# Learned estimates of DFT results for possibly hypothetical materials

1. AlInN₂(100) [wurtzite (11-20)]/Ge(110), coincidence cell 3: ML-r2SCAN+rVV10 with HSE06 band edges VBO (film relative to the substrate) -1.91 eV
2. La₂O₂S(0001)/MgI₂(0001): ML-r2SCAN+rVV10 with HSE06 band edges VBO (film relative to the substrate) 1.35 eV
3. Bi₂Se₃(0001)/Er₂O₂Se(0001): ML-r2SCAN+rVV10 with HSE06 band edges (remark: 4f levels left out) VBO (film relative to the substrate) -0.91 eV
4. R-3m CaCN2(11-20) on P63mc InN(0001)A: ML-r2SCAN+rVV10 with HSE06 band edges VBO (film relative to the substrate) -0.38 eV
5. ZnTe(110)/Ba₂CaWO₆(110): ML-r2SCAN+rVV10 with HSE06 band edges VBO (film relative to the substrate) 2.52 eV
6. P63mc BeO(11-20) on I-42d CuBSe2(101): ML-r2SCAN+rVV10 with HSE06 band edges VBO (film relative to the substrate) -4.17 eV
7. Te₂SO₇(010)/SrS₂(112), coincidence cell 2: ML-r2SCAN+rVV10 with HSE06 band edges VBO (film relative to the substrate) -4.16 eV
8. Si₂CN₄(100)/SnO₂(100), coincidence cell 2: ML-r2SCAN+rVV10 with HSE06 band edges VBO (film relative to the substrate) 1.67 eV
9. Fm-3m RbBr(100) on I-42m Zr3GeO8(101): ML-r2SCAN+rVV10 with HSE06 band edges VBO (film relative to the substrate) 0.18 eV
10. BaZrN₂(001)/hexagonal CdS(101̄0): ML-r2SCAN+rVV10 with HSE06 band edges VBO (film relative to the substrate) 1.12 eV
11. Fddd Sc2S3(001) on P-4m2 HgCdTe2(001) [zincblende (100)]: ML-r2SCAN+rVV10 with HSE06 band edges VBO (film relative to the substrate) -0.84 eV
12. MnTe(0001)/Se(101̄0): ML-r2SCAN+rVV10 with HSE06 band edges VBO (film relative to the substrate) 0.22 eV
13. RbYS₂(0001)/BaMg₂P₂(0001): ML-r2SCAN+rVV10 with HSE06 band edges VBO (film relative to the substrate) 1.15 eV
14. cubic GeTe(100)/BaSnO₃(110): ML-r2SCAN+rVV10 with HSE06 band edges VBO (film relative to the substrate) 3.22 eV
15. BaSiO₃(001)/Ba₃V₂O₈(0001): ML-r2SCAN+rVV10 with HSE06 band edges VBO (film relative to the substrate) 0.02 eV
16. BeO(101̄0)/Lu₂SiO₅(101̄): ML-r2SCAN+rVV10 with HSE06 band edges VBO (film relative to the substrate) -0.15 eV
17. monoclinic Al₂O₃(100)/CuInSe₂(101): ML-r2SCAN+rVV10 with HSE06 band edges VBO (film relative to the substrate) -2.45 eV
18. K₃OI(110)/Bi₂Te₃(0001): ML-r2SCAN+rVV10 with HSE06 band edges VBO (film relative to the substrate) 0.71 eV
19. R-3c NdAlO3(10-14) on Fm-3m NaCl(110), fit 2: ML-r2SCAN+rVV10 with HSE06 band edges (remark: 4f levels left out) VBO (film relative to the substrate) 0.78 eV
20. Fm-3m PbSe(100) on P21/c As2Se3(010): ML-r2SCAN+rVV10 with HSE06 band edges VBO (film relative to the substrate) 1.18 eV
21. Fm-3m KI(100) on P2/c YTaO4(001): ML-r2SCAN+rVV10 with HSE06 band edges VBO (film relative to the substrate) 1.85 eV
22. I-42d MgSiAs2(001) on Fm-3m Li2O(111): ML-r2SCAN+rVV10 with HSE06 band edges VBO (film relative to the substrate) 0.88 eV
23. SrCl₂(110)/SrZn₂P₂(101̄1): ML-r2SCAN+rVV10 with HSE06 band edges VBO (film relative to the substrate) -3.89 eV
24. F-43m CdS(110) on Cmcm Ta3N5(001): ML-r2SCAN+rVV10 with HSE06 band edges VBO (film relative to the substrate) -0.45 eV
25. F-43m ZnTe(110) on Cmc21 Si2N2O(010), fit 2: ML-r2SCAN+rVV10 with HSE06 band edges VBO (film relative to the substrate) 1.66 eV
26. Pnma YCuS2(100) on P63/mmc MoSe2(0001): ML-r2SCAN+rVV10 with HSE06 band edges VBO (film relative to the substrate) -0.73 eV
27. rhombohedral CuAlO₂(011̄2)/CaSnF₆(011̄2): ML-r2SCAN+rVV10 with HSE06 band edges VBO (film relative to the substrate) 5.59 eV
28. P42/mnm ZnF2(110) on R-3m RbHoSe2(10-14): ML-r2SCAN+rVV10 with HSE06 band edges (remark: 4f levels left out) VBO (film relative to the substrate) -4.31 eV
29. LiTaO₃(112̄0)/Y₂MoO₆(100): ML-r2SCAN+rVV10 with HSE06 band edges VBO (film relative to the substrate) -0.97 eV
30. YBO₃(100)/AlGaN₂(100) [wurtzite (11-20)], coincidence cell 3: ML-r2SCAN+rVV10 with HSE06 band edges VBO (film relative to the substrate) -1.74 eV
31. Si₃Ge(210) [diamond structure (310)]/BaHBr(101): ML-r2SCAN+rVV10 with HSE06 band edges VBO (film relative to the substrate) 2.43 eV
32. Nb₂O₅(100)/NiSi₃P₄(101): ML-r2SCAN+rVV10 with HSE06 band edges VBO (film relative to the substrate) -3.39 eV